Estimated by a model fitted to DFT

## GaInO₄Zn in P2/m, Si_Ga-P_Zn associate, ordered alloy
ML-HSE06 results
remark: shallow levels aren't counted
(4+/2+) thermodynamic transition level above the valence band edge: 2.02 eV

## tetragonal OSn, Hᵢ-B_Sn associate
ML-predicted HSE06 results
binding energy E_b for (B_Sn–Hᵢ)•• from B_Sn• + Hᵢ• (energy cost of separating the pair): 0.53 eV

## bixbyite In2O3 in Ia-3, Ca on In's site next to Ca on In's site
surrogate HSE06 results
remark: shallow levels aren't counted
(1+/0) thermodynamic transition level above the valence band edge: 0.64 eV

## OZn, diffusion of interstitial Ru, charge state 0
surrogate r2SCAN results
migration barrier: 1.18 eV

## AlN, Re_Al-C_N associate
surrogate HSE06 results
binding energy E_b for (C_N–Re_Al)•• from C_N× + Re_Al•• (energy cost of separating the pair): 1.72 eV

## corundum (Al₂O₃), Fᵢ-Zn_Al associate
surrogate HSE06 results
binding energy E_b for (Zn_Al–Fᵢ)× from Zn_Al× + Fᵢ× (energy cost of separating the pair): 0.74 eV

## AsGa, Liᵢ-Si_Ga associate
ML-HSE06 results
remark: shallow levels aren't counted
(2+/0) thermodynamic transition level above the valence band edge: 1.22 eV

## β-Ga₂O₃ in C2/m, W_Ga-Hf_Ga associate
estimated HSE06 results
remark: shallow levels aren't counted
(3+/2+) thermodynamic transition level above the valence band edge: 2.03 eV

## cubic BAs in F-43m, Ag on B's site next to interstitial H
surrogate HSE06 results
binding energy E_b for (Ag_B–Hᵢ)′ from Ag_B′ + Hᵢ× (energy cost of separating the pair): 1.39 eV

## ceria (CeO2) in Fm-3m, Ta on Ce's site next to interstitial vanadium (V, which isn't a vacancy)
estimated HSE06 results
remark: shallow levels aren't counted
(2+/1+) thermodynamic transition level above the valence band edge: 2.82 eV

## wurtzite BeO in P63mc, Mg on Be's site next to interstitial N
estimated HSE06 results
binding energy E_b for neutral pair from neutral constituents (energy cost of separating the pair): 0.45 eV

## 3C-CSi in F4̄3m, Al_Si-Al_Si associate
ML-predicted HSE06 results
binding energy E_b for neutral pair from neutral constituents (energy cost of separating the pair): 0.17 eV

## MgO, Mnᵢ-N_O associate
ML-estimated HSE06 results
remark: shallow levels aren't counted
(0/1-) thermodynamic transition level above the valence band edge: 5.49 eV

## Si, Mnᵢ-Vac_Si associate
estimated HSE06 results
remark: shallow levels aren't counted
(1+/0) thermodynamic transition level above the valence band edge: 0.36 eV

## sinoite (N₂OSi₂), Vac_Si-N_O associate
ML-predicted HSE06 results
remark: shallow levels aren't counted
(2-/3-) thermodynamic transition level above the valence band edge: 3.65 eV

## low quartz (O₂Si), Nᵢ-Te_O associate
estimated HSE06 results
binding energy E_b for (Te_O–Nᵢ)′ from Te_O× + Nᵢ′ (energy cost of separating the pair): 0.57 eV

## beta-Si3N4 in P63/m, Sr on Si's site next to Sr on Si's site
ML-HSE06 results
binding energy E_b for (Sr_Si–Sr_Si)′′′ from Sr_Si′′ + Sr_Si′ (energy cost of separating the pair): 0.08 eV

## h-BN in P63/mmc, Mg on B's site next to a vacancy of B
ML-estimated HSE06 results
binding energy E_b for (Mg_B–Vac_B)× from Mg_B× + Vac_B× (energy cost of separating the pair): 3.91 eV

## hexagonal GeO₂, Zr_Ge-Sr_Ge associate
ML-estimated HSE06 results
remark: shallow levels aren't counted
(1+/0) thermodynamic transition level above the valence band edge: 0.98 eV

## monoclinic O₂Zr, Kᵢ-Clᵢ associate
ML-predicted HSE06 results
binding energy E_b for (Clᵢ–Kᵢ)• from Clᵢ× + Kᵢ• (energy cost of separating the pair): 0.25 eV

## monoclinic HfO₂, Niᵢ-Naᵢ associate
surrogate HSE06 results
binding energy E_b for (Naᵢ–Niᵢ)× from Naᵢ• + Niᵢ′ (energy cost of separating the pair): 0.5 eV

## rutile O₂Sn, Sc_Sn-Hf_Sn associate
ML-HSE06 results
binding energy E_b for (Hf_Sn–Sc_Sn)′ from Hf_Sn× + Sc_Sn′ (energy cost of separating the pair): 0.18 eV

## hexagonal La₂O₃ in P3̄m1, Nb_La-Al_La associate
surrogate HSE06 results
remark: shallow levels aren't counted
(2+/1+) thermodynamic transition level above the valence band edge: 3.76 eV

## bulk 2H-Se₂W in P6₃/mmc, diffusion of interstitial Ti, charge state 0
ML-HSE06 results
migration barrier: 1.58 eV